Output of a DFT surrogate for known or invented materials (not first-principles results):

With ML-r²SCAN+U+rVV10, we obtain for tantalum thorium oxide (TaThO₅) (Pnma, no. 62) a K0 of 173 GPa.
With ML-r²SCAN, we obtain for Y₃Ni₂Ga₄ intermetallic (C2/m, no. 12) a K0 of 90 GPa.
With ML-r²SCAN+U, we obtain for manganese titanium technetium oxide (Mn₃TiTc₂O₉) (Cc, no. 9) a K0 of 193 GPa.
With ML-r²SCAN+rVV10, we obtain for Zn₂Ga₅Sn₅Pt₃ intermetallic (P6₃/mmc, no. 194) a K0 of 93 GPa.
With ML-r²SCAN, we obtain for WAu₁₂ intermetallic (Im3̄, no. 204) a K0 of 155 GPa.
With ML-r²SCAN, we obtain for Cu₂AgGeS₄ (I4̄2m, no. 121) a K0 of 79 GPa.
Calculations on gadolinium bismuth selenide (GdBiSe) (P4/nmm, no. 129) with ML-r²SCAN yield a K0 of 66 GPa.
With ML-r²SCAN, we obtain for Mg₄ZnSn₅ intermetallic (P4/mmm, no. 123) a K0 of 51 GPa.